C<sub>15</sub>H<sub>15</sub>IO<sub>6</sub> (P2<sub>1</sub>) / ML-r²SCAN+rVV10 / hole mass 9.9 m_e
Ca<sub>8</sub>Ge<sub>7</sub>VO<sub>24</sub> (P-1) / ML-r2SCAN meta-GGA / hole mass 14.9 m_e